Estimates, from a fitted model

ML-estimated direct gap [eV]
YErO3 is 6.3
TlH2O6S4Br4N2 is 3.4
Ba3Na2Sn2S8 is 3.1
Cd3Ag2Sn2S8 is 2.1
Ag2Cd2S3O12 is 4.8
Ir0.8645Rh0.0455Se2 is 0.75
Al2SnS4 is 3.0
BaAgSc3Te6 is 1.0